ML-r2SCAN+U gives NiMnP4O12 (C2/c) a highest spin moment in any atom-centred sphere of 4.2 μB.
ML-r²SCAN predicts that Co3NbAg (I4mm) has a highest spin moment in any atom-centred sphere of 1.7 μB.
ML-r²SCAN predicts that Y2CoAuSe (P4/mmm) has a highest spin moment in any atom-centred sphere of 1.4 μB.
ML-r²SCAN predicts that Ba3Tl4Ru3F24 (R-3m) has a highest spin moment in any atom-centred sphere of 1.3 μB.
ML-r²SCAN predicts that Th6Fe2Zn (Immm) has a highest spin moment in any atom-centred sphere of 1.4 μB.
ML-r2SCAN+U gives VCr2Bi2SbO9 (I23) a highest spin moment in any atom-centred sphere of 2.4 μB.
ML-r2SCAN+U gives MnO(PO4) (C2/c) a highest spin moment in any atom-centred sphere of 2.5 μB.
ML-r²SCAN gives ZrTi3Al20Ir24 (C2) a highest spin moment in any atom-centred sphere of 0.5 μB.
ML-r²SCAN gives Mn4Ga4Co4SiGe7 (Fmmm) a highest spin moment in any atom-centred sphere of 2.9 μB.
ML-r²SCAN predicts that Cr3SiB6 (P-3m1) has a highest spin moment in any atom-centred sphere of 1.6 μB.
ML-r²SCAN predicts that IrCuB2 (Amm2) has a highest spin moment in any atom-centred sphere of 0.3 μB.
ML-r2SCAN+U gives CoSbO4 (I41md) a highest spin moment in any atom-centred sphere of 3.1 μB.
ML-r²SCAN gives Nb3CrB2As2 (P3m1) a highest spin moment in any atom-centred sphere of 2.2 μB.
ML-r²SCAN predicts that Mn2HfAg (P1) has a highest spin moment in any atom-centred sphere of 3.7 μB.
ML-r2SCAN+U gives Pb2VO(KO4)2 (P21/c) a highest spin moment in any atom-centred sphere of 0.6 μB.
ML-r²SCAN predicts that HfMg8Co2Ag (F-43m) has a highest spin moment in any atom-centred sphere of 1.3 μB.